# Properties predicted by machine learning for known or invented materials

When NaSbF6 (Fm-3m) is calculated with ML-r2SCAN+U+rVV10, the bulk modulus is 26 GPa.
When Zr4W (P3m1) is calculated with ML-r²SCAN, the estimated bandgap energy is 0.0 eV.